1. PbTiO3/PbSnO3 heterojunction (substrate: PbSn0.5Ti0.5O3(001)): an ML model of a dielectric-dependent hybrid + spin-orbit coupling (remark: this method failed a lab check) VBM of PbTiO3 relative to PbSnO3 0.5 eV